Predictions of a model fitted to DFT for possibly hypothetical materials (not first-principles results):

ML-r2SCAN gives Sc5YMn4 [P4/mmm] a ρ·λ of 17 ×10⁻¹⁶ Ω m².
ML-r2SCAN predicts that La3Si4Cl [I4/mcm] has a ρ·λ of 34 ×10⁻¹⁶ Ω m².
ML-r2SCAN gives Ba2SbAl7 [P-4m2] a ρ·λ of 26 ×10⁻¹⁶ Ω m².
ML-r2SCAN predicts that Ta12AlRu4RhW10 [C2/m] has a ρ·λ of 19 ×10⁻¹⁶ Ω m².
ML-r2SCAN predicts that Mg2InGa4 [Pbcm] has a ρ·λ of 15 ×10⁻¹⁶ Ω m².
ML-r2SCAN gives BiB [P212121] a ρ·λ of 36 ×10⁻¹⁶ Ω m².
ML-r2SCAN gives SrSi2Ag6Sn6Pt16 [Immm] a ρ·λ of 22 ×10⁻¹⁶ Ω m².
ML-r2SCAN predicts that Co3Ni5Ir3W5 [I-4m2] has a ρ·λ of 17 ×10⁻¹⁶ Ω m².
ML-r2SCAN predicts that Y8In3Cu11Ag6 [Pm-3n] has a ρ·λ of 23 ×10⁻¹⁶ Ω m².
ML-r2SCAN predicts that CuPd4Se7S [P21/c] has a ρ·λ of 34 ×10⁻¹⁶ Ω m².
ML-r2SCAN gives SrZnAu11 [C2/m] a ρ·λ of 17 ×10⁻¹⁶ Ω m².
ML-r2SCAN gives SrPtTe [P42/mmc] a ρ·λ of 202 ×10⁻¹⁶ Ω m².
ML-r2SCAN predicts that ZrPt4In [F-43m] has a ρ·λ of 16 ×10⁻¹⁶ Ω m².
ML-r2SCAN gives Ba2La2Al3 [C2/m] a ρ·λ of 35 ×10⁻¹⁶ Ω m².
ML-r2SCAN predicts that Ag6Au3Sn2 [C2/m] has a ρ·λ of 14 ×10⁻¹⁶ Ω m².
ML-r2SCAN predicts that Mn15NbCr3Pt19 [Cmmm] has a ρ·λ of 23 ×10⁻¹⁶ Ω m².